In<sub>0.9375</sub>Al<sub>0.0625</sub>As–In<sub>0.75</sub>Ga<sub>0.25</sub>As heterointerface, coherently strained to (001)-oriented InP by ML-HSE06 + SOC (remark: this method failed a lab check) → hole barrier from the first layer into the second 0.03 eV